Surrogate-model predictions

With estimated HSE06, we obtain for Ga on C's site next to interstitial Li in 3C-SiC an association energy for Ga_C(-1) + Li_i(+1) → Ga_C–Li_i(0) of 0.91 eV.
Calculations on Se occupying one O site and Zr occupying one Hf site on neighbouring sites in monoclinic HfO2 (space group P21/c) with ML-predicted HSE06 yield an equilibrium binding energy at the conduction band's bottom of 0.26 eV.
With estimated HSE06, we obtain for a complex of an interstitial F atom and the Li interstitial at nearest-neighbour separation in zinc-blende GaAs a E_B (neutral) of 1.79 eV.
Calculations on Be on Zr's site next to C on O's site in m-ZrO2 with ML-predicted HSE06 yield a binding energy of the complex formed via Be_Zr(-2) + C_O(+4) → Be_Zr–C_O(+2) of 4.52 eV.
With ML-predicted HSE06, we obtain for the first-neighbour pair formed by a single Sn atom replacing Si and Mn at an interstitial site in silicon a reaction energy gain for Sn_Si(0) + Mn_i(0) → Sn_Si–Mn_i(0) of 0.1 eV.
Calculations on Si replacing an Al atom next to substitutional Sr on the Al sublattice in wurtzite AlN with ML-estimated HSE06 yield a binding energy for Si_Al(+1) + Sr_Al(+1) → Si_Al–Sr_Al(+2) of -0.02 eV.
Calculations on the nearest-neighbour configuration of one Br atom in place of a host N atom and Te at a site normally held by N in wurtzite GaN (space group P63mc) with ML-predicted HSE06 yield a binding energy (Fermi level at the valence band's top) of -0.85 eV.
With surrogate HSE06, we obtain for the Ge_Al-Co_i pair in α-Al2O3 a charge-neutral pair binding energy of 2.74 eV.